compound & space group & system & functional & remark & result \\
\hline
SrMg10Pd2 & Fmmm & neutral Pd vacancy & ML-r2SCAN & - & net magnetic moment of the vacancy supercell relative to the pristine supercell 0.001 μ_B \\
Cs2ZrOS2 & Cmcm & - & ML-r²SCAN+rVV10 & - & electron effective mass m_e* along the c direction 0.45 m₀ \\
Ti3Te4S2 & P3m1 & - & ML-r²SCAN+rVV10 & - & dip reflectance 33.3 % \\
Sc5TiAg2 & Amm2 & - & ML-r2SCAN & - & ρλ along the most favorable axis 26.7 ×10⁻¹⁶ Ω m² \\
La10Al12Au5 & C2/m & - & ML-r2SCAN & - & interband part of Im ε(ω) at a photon energy of 2 eV 21.5 \\
AgFeTi2O6 & Pm & - & ML-r2SCAN & - & magnetic moment per atom 0.000 μ_B/atom \\
Se14H14CdN2O5S2 & C2/c & - & ML-r²SCAN+rVV10 & - & predicted band gap volume deformation potential 1.22 eV \\
V2NiTe6 & C2/m & - & ML-r²SCAN+rVV10 & - & (ρλ)_max (worst transport axis) 155 ×10⁻¹⁶ Ω m² \\
Mg2CdAs2 & Pmma & - & ML-DD-r²SCANH with spin-orbit coupling & - & DD-r2SCANH minimum direct gap minus fundamental gap 0.010 eV \\
BaAgPuTe3 & Cmcm & I on Te's site & ML-r²SCAN with HSE06 band edges & further charges may be stable & E_c − ε(+1/0) 0.22 eV \\
Na2LiRhH6 & P-3m1 & - & ML-r2SCAN & - & electron effective mass m_e* along the c direction 0.71 m₀ \\
Fm-3m SrCl2(110) on F-43m BAs(110) & - & - & ML-r²SCAN+rVV10 & - & interface dipole -0.97 eV \\
AgSrVO4 & I-4 & - & ML-r2SCAN & - & valence-band hole effective mass within the ab plane 4.9 m₀ \\
NpHIBr & R3m & - & ML-HSE06 & - & predicted smallest valence-to-conduction band separation at the same k-point 3.32 eV \\
Co5Mo2W3Se5S15 & P3m1 & - & ML-r²SCAN with spin–orbit coupling & - & CB spin splitting 0.9 meV \\
MgAl12Cu3SiPd16 & P21/c & - & ML-r2SCAN & - & interband part of Im ε(ω) at a photon energy of 1.25 eV 10.7 \\